Estimated by a model fitted to DFT

ML-r2SCAN+rVV10 predicts that Pm-3m LaMg(111) on P6/mmm BaAg5(0001) has a W_sep of 2.3 J/m². ML-r2SCAN+rVV10 predicts that hexagonal NbN(10-12) on top of tetragonal Sr4P2O(001) (remark: this method failed a lab check: work of separation) has a W_sep of 2 J/m². ML-r2SCAN+rVV10 predicts that tetragonal NbAs(001) on top of fcc Pd(110) has a W_sep of 4.5 J/m². ML-r2SCAN+rVV10 predicts that trigonal Co2AlSi2(11-20) on top of bcc W(110) has a W_sep of 4.8 J/m². ML-r2SCAN+rVV10 predicts that cubic Rb2S(110) on top of trigonal Ho2O2Se(01-11) has a W_sep of 0.5 J/m². ML-r2SCAN+rVV10 predicts that orthorhombic SrSn(010) on top of tetragonal CuAu(001) has a W_sep of 1.8 J/m². ML-r2SCAN+rVV10 predicts that Ti(0001) deposited on CaCO3(10−14) (remark: this method failed a lab check: a work of adhesion's change between two substrates) has a W_sep of 1.2 J/m². ML-r2SCAN+rVV10 gives P21/c MoO2(010) on Fm-3m NiSi2(110) a W_sep of 1.4 J/m². ML-r2SCAN+rVV10 predicts that Mn5Si3-type Y5Si3(10-10) on top of tetragonal Ba3In2O6(001) (remark: this method failed a lab check: work of separation) has a W_sep of 1.8 J/m². ML-r2SCAN+rVV10 gives cubic LuMg(110) on top of rhombohedral Sb2Te2Se(0001) (remark: this method failed a lab check: work of separation) a W_sep of 1.6 J/m². ML-r2SCAN+rVV10 gives Na(110) on Zr-ended SrZrO3(010) (orthorhombic perovskite structure) (remark: this method failed a lab check: a work of adhesion's change between two substrates) a W_sep of 0.7 J/m². ML-r2SCAN+rVV10 gives cubic ZrC(100) on top of 4H-CdBr2(0001) [4H polytype] (remark: this method failed a lab check: work of separation) a W_sep of 0.4 J/m².